Values estimated by a neural network

We ran ML-r²SCAN on Sr2SiB2O7 in #4 and found that its largest clamped film e31f is 0.19 C/m². We ran ML-r²SCAN on W3PtIr15Al4Sc12 in #121 and found that its resistivity times mean free path along worst axis is 72 ×10⁻¹⁶ Ω m².